{"compound": "In5Ga4As3Rh3Au3", "space_group": "F-43m", "method": "ML-r²SCAN", "rms band velocity at the Fermi level [×10⁵ m/s]": 5.57}
{"compound": "Ta4W3Mn", "space_group": "P4/mmm", "method": "ML-r²SCAN", "rms band velocity at the Fermi level [×10⁵ m/s]": 6.69}
{"compound": "Sc6Rh2Pt", "space_group": "Immm", "method": "ML-r²SCAN", "rms band velocity at the Fermi level [×10⁵ m/s]": 1.55}
{"compound": "SrLaPd6Rh4", "space_group": "Cmmm", "method": "ML-r²SCAN", "rms band velocity at the Fermi level [×10⁵ m/s]": 3.57}
{"compound": "SrCaIr2N2", "space_group": "P-4m2", "method": "ML-r²SCAN", "rms band velocity at the Fermi level [×10⁵ m/s]": 8.3}
{"compound": "SrPdGa4", "space_group": "Cmcm", "method": "ML-r²SCAN", "rms band velocity at the Fermi level [×10⁵ m/s]": 8.0}
{"compound": "Y3Mg3PtCuIr", "space_group": "P-6", "method": "ML-r²SCAN", "rms band velocity at the Fermi level [×10⁵ m/s]": 3.50}
{"compound": "Ba2Cu5Pd6Au5", "space_group": "Fm-3m", "method": "ML-r²SCAN", "rms band velocity at the Fermi level [×10⁵ m/s]": 6.10}
{"compound": "Sc4Pt2ZnH", "space_group": "R-3m", "method": "ML-r²SCAN", "rms band velocity at the Fermi level [×10⁵ m/s]": 4.37}
{"compound": "MgZrSc2InAu3", "space_group": "R3m", "method": "ML-r²SCAN", "rms band velocity at the Fermi level [×10⁵ m/s]": 3.40}
{"compound": "Pt3ZrSb2", "space_group": "Cmcm", "method": "ML-r²SCAN", "rms band velocity at the Fermi level [×10⁵ m/s]": 5.00}
{"compound": "Er3NiSi3", "space_group": "C2/m", "method": "ML-r²SCAN", "rms band velocity at the Fermi level [×10⁵ m/s]": 2.91}